Surrogate-model predictions

surrogate r2SCAN+rVV10 predicts that a Cu15Si4(110) (I-43d)/YbPd(110) (Pm-3m) junction has a work of separation of 2.86 J/m².